A fitted model's guesses (not first-principles results):

With an ML model of a dielectric-dependent hybrid with spin–orbit coupling, we obtain for a SrGeO₃/Y₀.₅Bi₀.₅Sc₀.₂₅Lu₀.₇₅O₃ heterostructure on Ba₀.₅Pb₀.₅Zr₀.₅Ti₀.₅O₃(001) (remark: this method failed a lab check) an electron barrier from the first layer into the second of 2.88 eV. Calculations on a PbZr₀.₇₅Hf₀.₂₅O₃/LaScO₃ heterostructure on CaSnO₃(001) with an ML model of a dielectric-dependent hybrid with spin–orbit coupling (remark: this method failed a lab check) yield an electron barrier from the first layer into the second of 2.34 eV. With an ML model of a dielectric-dependent hybrid with spin–orbit coupling, we obtain for a β-(Al₀.₃₇₅Ga₀.₆₂₅)₂O₃/β-Al₂O₃ heterostructure on β-Al₀.₅Ga₁.₅O₃(010) (remark: this method failed a lab check) an electron barrier from the first layer into the second of 1.30 eV. With an ML model of a dielectric-dependent hybrid with spin–orbit coupling, we obtain for KTa0.5Sb0.5O3/Na0.5Ag0.5TaO3 on Sr0.5Pb0.5SnO3(001) (remark: this method failed a lab check) an electron barrier from the first layer into the second of -0.45 eV.